Machine-learning estimates, not calculations

HfZrO4 (space group Pc), interstitial N next to interstitial O, an ordered alloy by surrogate DFT-HSE06 => binding energy for Fermi energy at mid-gap (positive means attraction) 0.56 eV
quartz (SiO₂) (space group #154), copper–fluorine complex (Cuᵢ–F(O)) by ML-estimated DFT-HSE06 => binding energy for (F(O)-Cuᵢ)[0] from F(O)[-1] + Cuᵢ[+1] (positive means attraction) 2.59 eV
rutile TiO₂ (space group #136), chlorine–calcium complex (Cl(O)–Ca(Ti)) by estimated DFT-HSE06 => binding energy for neutral defects (positive means attraction) 3 eV
rutile SnO2 (space group P42/mnm), C on O's site next to a vacancy of O by ML-estimated DFT-HSE06 => binding energy for (C(O)-Vac(O))[+2] from C(O)[+2] + Vac(O)[0] (positive means attraction) 1.21 eV
alpha-Al₂O₃, chromium–vacancy complex (Crᵢ–Vac(O)) by estimated DFT-HSE06 (remark: shallow levels aren't counted) => (-1/-2) charge transition level above the VBM 7.54 eV
β-Si₃N₄ (space group #176), interstitial beryllium (Beᵢ) diffusion, q = 0 by ML-predicted DFT-r2SCAN => migration barrier 0.63 eV
diamond-cubic Ge, oxygen–sulfur complex (Oᵢ–S(Ge)) by ML-predicted DFT-HSE06 => binding energy for (S(Ge)-Oᵢ)[+1] from S(Ge)[+1] + Oᵢ[0] (positive means attraction) 0.47 eV
wurtzite ZnO (space group #186), fluorine–sodium complex (Fᵢ–Na(Zn)) by estimated DFT-HSE06 => binding energy for (Na(Zn)-Fᵢ)[-1] from Na(Zn)[-1] + Fᵢ[0] (positive means attraction) 0.74 eV
α-quartz GeO₂ (space group #152), oxygen-vacancy-assisted migration of oxygen-site iodine, q = +1 by ML-estimated DFT-r2SCAN => migration barrier 3.49 eV
monoclinic ZrO₂ (space group #14), tellurium–nitrogen complex (Te(O)–N(O)) by surrogate DFT-HSE06 => binding energy for neutral defects (positive means attraction) 1.03 eV
zinc-blende GaAs (space group #216), sulfur–hafnium complex (S(As)–Hf(Ga)) by ML-DFT-HSE06 => binding energy for (Hf(Ga)-S(As))[+2] from Hf(Ga)[+1] + S(As)[+1] (positive means attraction) -0.32 eV
InGaZnO4 (space group P2/m), Ti migration by the interstitial mechanism, ordered crystalline, charge +2 by estimated DFT-HSE06 => migration barrier 1.24 eV
2H-AlN, scandium–chlorine complex (Sc(Al)–Cl(N)) by ML-DFT-HSE06 => binding energy for (Cl(N)-Sc(Al))[+1] from Cl(N)[+1] + Sc(Al)[0] (positive means attraction) 0.5 eV
bixbyite Sc₂O₃, scandium divacancy (Vac(Sc)–Vac(Sc)) by ML-predicted DFT-HSE06 => binding energy for (Vac(Sc)-Vac(Sc))[-4] from Vac(Sc)[-3] + Vac(Sc)[-1] (positive means attraction) 0.35 eV
cubic diamond (C), silicon–fluorine complex (Si(C)–F(C)) by ML-predicted DFT-HSE06 (remark: shallow levels aren't counted) => (-1/-2) charge transition level above the VBM 4.39 eV
zinc-blende GaP (space group #216), interstitial selenium (Seᵢ) diffusion, q = +2 by estimated DFT-r2SCAN => migration barrier 1.14 eV
ferroelectric orthorhombic HfO₂, fluorine–zirconium complex (Fᵢ–Zr(Hf)) by estimated DFT-HSE06 => binding energy for (Zr(Hf)-Fᵢ)[0] from Zr(Hf)[0] + Fᵢ[0] (positive means attraction) 0 eV
sinoite (Si₂N₂O), copper–gallium complex (Cuᵢ–Ga(N)) by surrogate DFT-HSE06 (remark: shallow levels aren't counted) => (+2/+1) charge transition level above the VBM 1.05 eV
diamond-cubic Si (space group #227), interstitial cobalt (Coᵢ) diffusion, q = +2 by ML-DFT-r2SCAN => migration barrier 0.58 eV
CuAu-type In₀.₅Ga₀.₅As, vacancy–yttrium complex (Vac(Ga)–Y(In)), compositionally ordered alloy by estimated DFT-HSE06 (remark: shallow levels aren't counted) => (-1/-2) charge transition level above the VBM 0.34 eV
3C-SiC (space group #216), germanium–germanium complex (Ge(Si)–Ge(C)) by surrogate DFT-HSE06 => binding energy for neutral defects (positive means attraction) -0.13 eV
beta-Ga₂O₃, chlorine–scandium complex (Clᵢ–Sc(Ga)) by ML-DFT-HSE06 => binding energy for neutral defects (positive means attraction) 0.37 eV
h-BN (space group #194), sulfur–nitrogen complex (S(N)–N(B)) by ML-DFT-HSE06 (remark: shallow levels aren't counted) => acceptor ionization energy (0/-1) 4.42 eV
bixbyite Y₂O₃ (space group #206), yttrium-vacancy-assisted migration of yttrium-site lithium, q = -5 by ML-estimated DFT-r2SCAN => migration barrier 1.88 eV
cuprite Cu₂O (space group #224), interstitial indium (Inᵢ) diffusion, q = +1 by ML-predicted DFT-r2SCAN => migration barrier 0.46 eV
wurtzite GaN, calcium–carbon complex (Ca(Ga)–C(N)) by ML-estimated DFT-HSE06 (remark: shallow levels aren't counted) => (+2/0) charge transition level above the VBM 0.8 eV
2H-WS₂, magnesium–aluminum complex (Mg(W)–Al(W)) by estimated DFT-HSE06 => binding energy for (Al(W)-Mg(W))[-1] from Al(W)[-1] + Mg(W)[0] (positive means attraction) 0.79 eV
zinc-blende SiGe (space group F-43m), N on Ge's site next to Ni on Si's site, an ordered alloy by ML-DFT-HSE06 => binding energy for (N(Ge)-Ni(Si))[-1] from N(Ge)[0] + Ni(Si)[-1] (positive means attraction) 1.32 eV
zinc-blende ZnSe (space group #216), interstitial chromium (Crᵢ) diffusion, q = 0 by estimated DFT-r2SCAN => migration barrier 0.74 eV
hcp Ru (space group #194), ruthenium-vacancy-assisted migration of ruthenium-site hafnium by surrogate DFT-r2SCAN => migration barrier 2.52 eV
GaSb-I, sodium–nitrogen complex (Na(Ga)–N(Sb)) by surrogate DFT-HSE06 => binding energy for (N(Sb)-Na(Ga))[0] from N(Sb)[0] + Na(Ga)[0] (positive means attraction) 0.95 eV
zinc-blende BAs (space group #216), interstitial nitrogen (Nᵢ) diffusion, q = 0 by estimated DFT-r2SCAN => migration barrier 1.36 eV